ML-r2SCAN meta-GGA gives tetragonal Ti8MnCu3 in P4/mmm a Pugh ratio (K/G) of 2.18.